| compound | symmetry | method | remark | result |
|---|---|---|---|---|
| Mn(BF4)2 | C2 | ML-r2SCAN+rVV10 | without LO-TO splitting | highest optical phonon frequency at Γ 1210 cm⁻¹ |
| I-42d CuGaS2(110) on Fm-3m NaBr(110) | - | ML-r2SCAN+rVV10 with HSE06 band edges | - | valence band step from NaBr to CuGaS$_{2}$ 2.22 eV |